crystal & symmetry & functional & static refractive index n(0) \\
\hline
Fr2WBr6 & Fm-3m, no. 225 & ML-r²SCAN+U+rVV10 shifted to the HSE06 gap & 2.01 \\
K2VTe3O12 & R-3m & ML-r²SCAN+U shifted to the HSE06 gap & 1.91 \\
YCoB5O10 & P-4m2, no. 115 & ML-r²SCAN+U shifted to the HSE06 gap & 1.75 \\
NiAl3(PO4)4 & Pm, no. 6 & ML-r²SCAN+U shifted to the HSE06 gap & 1.83 \\